Surrogate-model predictions

| Formula | Symmetry | Case | Method | Remark | Result |
|---|---|---|---|---|---|
| 4H-SiC | P63mc | extra Na atom between lattice sites next to the Te-on-Si substitution | estimated HSE06 | shallow levels aren't counted | +1/0 level relative to the VBM 3.07 eV |
| α-Al2O3 | - | Nb at an Al site next to a Te atom occupying an O site | surrogate HSE06 | shallow levels aren't counted | 0/-1 level, VBM-referenced 6.91 eV |